Ni3O2F2 in P21/c by ML-DFT-r2SCAN -> separation of the two highest valence bands in the VBM spin channel 0.006 eV
Gd2Lu2TiAg2S10 in No. 2 by ML-DFT-r2SCAN -> max. atomic-sphere spin moment m_s 7.04 μ_B
ScCr2O7F in P2/c, at 300 K by ML-DFT-r2SCAN -> four-phonon percentage of the total scattering rate of heat-carrying phonons 19.8
Pb3Zn3(TeO6)(BiO4)2 in No. 150 by ML-DFT-r2SCAN -> sub-bandgap reflectance 0.136
(100)-oriented Zn2ScTi2TaO10 surface in No. 57 by ML-DFT-r2SCAN -> estimated band gap energy at the crystal face 3.02 eV
non-crystalline Al0.78Si0.22O0.644N0.644 by ML-r2SCAN with HSE06's shift (remark: a learned potential made the glass; this method failed a lab check) -> refractive index (633 nm) 1.872
CuAsTe2 in No. 9 by ML-r2SCAN+rVV10 -> m_dh* 1.29 m_0
K2AlH6 in No. 225 by ML-DFT-r2SCAN -> maximum polar-mode LO frequency ω_LO 1757 cm-1
Ti2Co3Pt in No. 166 by ML-DFT-r2SCAN -> spin-wave bandwidth 774 meV
MgTiRhPt in No. 216 by ML-DFT-r2SCAN -> imaginary part of the dielectric function at 633 nm 15.6
MgSn4Se5 in No. 166 by ML-DFT-r2SCAN -> Poisson ratio (ν) 0.269
RaSnO3 in No. 12 by ML-r2SCAN shifted to the HSE06 gap -> refractive index at a wavelength of 589 nm 1.95